Surrogate-model predictions

1. tetragonal Ta3B2(100)/orthorhombic YGe(010) interface: estimated r2SCAN+rVV10 work of separation 3.16 J/m²